{"formula": "orthorhombic NaNi3Al4O12", "sg": "Amm2", "xc": "ML-HSE06 hybrid DFT", "estimated band gap [eV]": 1.9}
{"formula": "(11-1) monoclinic Zn7Sn8NbTe16 surface", "sg": "Cm", "xc": "ML-r2SCAN meta-GGA", "surface energy [J/m²]": 0.2}
{"formula": "orthorhombic Ti2AlPt5", "sg": "Ibam", "xc": "ML-r2SCAN meta-GGA", "estimated band gap [eV]": 0.0}
{"formula": "MgAg4Sb", "sg": "C2/m", "case": "(101) surface", "xc": "ML-RPBE", "adsorption energy of OH by RPBE [eV]": -0.4}
{"formula": "interface between Re3Al and a-HfO2", "xc": "ML-r2SCAN meta-GGA", "remark": "a learned potential made the glass", "unrelaxed work of separation [J/m²]": 2.6}
{"formula": "hexagonal Y2ScBi2Te", "sg": "P6_3/mmc", "xc": "ML-r2SCAN meta-GGA", "bulk modulus [GPa]": 61}
{"formula": "orthorhombic Y6IrCu5", "sg": "Cmmm", "xc": "ML-r2SCAN meta-GGA", "shear modulus [GPa]": 36}
{"formula": "β-In0.25Ga1.75O3/β-Al1.5In0.5O3 heterostructure, pseudomorphic on β-Ga2O3(001)", "xc": "an ML model of a dielectric-dependent hybrid + SOC", "remark": "this method failed a lab check", "electron barrier from the first layer into the second [eV]": 1.0}